Estimated by a model fitted to DFT

1. Pt2Ge3 (100)/Sr2ZnN2 (110): ML-predicted r²SCAN+rVV10 (remark: this method failed a lab check: work of separation) work of separation 1.8 J/m²
2. P42/mnm TaO2(110) on P-6m2 MoP(10-11): ML-predicted r²SCAN+rVV10 work of separation 1.8 J/m²
3. MgAg (110)/ditantalum boride (101): ML-predicted r²SCAN+rVV10 work of separation 2.8 J/m²
4. PaIr3 (111)/SrMg (100): ML-predicted r²SCAN+rVV10 work of separation 2.9 J/m²
5. magnesium antimonate (100)/barium hydride bromide (001): ML-predicted r²SCAN+rVV10 work of separation 0.7 J/m²
6. P-3m1 CaZn2P2(0001) on R-3m TlErS2(0001): ML-predicted r²SCAN+rVV10 work of separation 0.3 J/m²
7. Co2Al9 (001)/lead selenide (100): ML-predicted r²SCAN+rVV10 (remark: this method failed a lab check: work of separation) work of separation 1.2 J/m²
8. copper germanide (100)/Co2MnSi (111): ML-predicted r²SCAN+rVV10 work of separation 3.3 J/m²